Machine-learning estimates, not calculations

With estimated r2SCAN+rVV10, we obtain for Fm-3m LaSe(100) on Fm-3m TbN(100) (remark: this method failed a lab check: work of separation) a work of separation of 1.1 J/m².

With estimated r2SCAN+rVV10, we obtain for a HoTe(100) (Fm3̄m)/BaNiO₃(112̄0) (P6₃/mmc) junction (remark: this method failed a lab check: work of separation) a work of separation of 2.34 J/m².

With estimated r2SCAN+rVV10, we obtain for a ThRh₃(100) (Pm3̄m)/Ti₃Al(0001) (P6₃/mmc) junction a work of separation of 5.68 J/m².

With estimated r2SCAN+rVV10, we obtain for a RuAl(110) coating on CuAl2-type Ta₂B(101) (remark: this method has passed no lab check, and failed one on pairs that react) a work of separation of 4.43 J/m².

With estimated r2SCAN+rVV10, we obtain for Im-3m Li(100) on Fm-3m CaTe(100) (remark: this method failed a lab check: work of separation) a work of separation of 0.55 J/m².

With estimated r2SCAN+rVV10, we obtain for P4/nmm ZrSiS(001) on Cmcm NiB(010) a work of separation of 0.94 J/m².

Calculations on a Dy(101̄0) (P6₃/mmc)/Zr₂InN(101̄0) (P6₃/mmc) junction with estimated r2SCAN+rVV10 yield a work of separation of 1.97 J/m².

Calculations on a FeP₂(101) (Pnnm)/Ga₂AsP(001) (P4̄m2) [zincblende (100)] junction with estimated r2SCAN+rVV10 yield a work of separation of 1.82 J/m².

Calculations on Fm-3m Cu(110) on R-3c NdAlO3(10-14) with estimated r2SCAN+rVV10 (remark: this method failed a lab check: work of separation) yield a work of separation of 1.16 J/m².

Calculations on a Zr₅Al₃C(101̄0) (P6₃/mcm)/WC(101̄1) (P6̄m2) junction with estimated r2SCAN+rVV10 yield a work of separation of 3.83 J/m².

With estimated r2SCAN+rVV10, we obtain for Pm-3m MgPd(110) on P-43m Cu3NbSe4(110) (remark: this method failed a lab check: work of separation) a work of separation of 1.21 J/m².

Calculations on I4/mmm TaNi2(110) on Pm-3m TbHg(111) with estimated r2SCAN+rVV10 yield a work of separation of 3.14 J/m².

Calculations on a PdHg(101) (P4/mmm)/Nb₅Si₃(100) (I4/mcm) junction with estimated r2SCAN+rVV10 yield a work of separation of 2.94 J/m².

With estimated r2SCAN+rVV10, we obtain for I4/mmm MoSi2(001) on Pm-3m Cu3Au(100) a work of separation of 3.8 J/m².

Calculations on a Pr₂O₂S(0001) (P3̄m1)/SrZn₂P₂(0001) (P3̄m1) junction with estimated r2SCAN+rVV10 yield a work of separation of 1.53 J/m².

Calculations on a VN(100) (Fm3̄m)/Ta₂Si(101) (I4/mcm) junction with estimated r2SCAN+rVV10 yield a work of separation of 2.53 J/m².

Calculations on an Ir(100) (Fm3̄m)/LiBr(100) (Fm3̄m) junction with estimated r2SCAN+rVV10 (remark: this method failed a lab check: work of separation) yield a work of separation of 0.68 J/m².

Calculations on a Ce(111) coating on wurtzite-type AlN(101̄0) with estimated r2SCAN+rVV10 (remark: this method failed its lab check) yield a work of separation of 2.37 J/m².

Calculations on a W₂B(101) (I4/mcm)/PbTe(100) (Fm3̄m) junction with estimated r2SCAN+rVV10 (remark: this method failed a lab check: work of separation) yield a work of separation of 2.02 J/m².

Calculations on a Ta₃Al₂C(100) (P4₁32)/TiRu(100) (Pm3̄m) junction with estimated r2SCAN+rVV10 yield a work of separation of 5.73 J/m².

With estimated r2SCAN+rVV10, we obtain for a Ti(0001) coating on δ-MoN-type MoN(101̄1) (remark: this method has passed no lab check, and failed one on pairs that react) a work of separation of 5.39 J/m².

With estimated r2SCAN+rVV10, we obtain for a Sb₂TeSe₂(0001) (R3m)/LiCl(100) (Fm3̄m) junction a work of separation of 0.25 J/m².

Calculations on a HoHg(110) (Pm3̄m)/Sn(101) (I4₁/amd) junction with estimated r2SCAN+rVV10 yield a work of separation of 1.78 J/m².

With estimated r2SCAN+rVV10, we obtain for a NbRh₃(100) (Pm3̄m)/BaAu₂P₄(111) (Fddd) junction (remark: this method failed a lab check: work of separation) a work of separation of 2.77 J/m².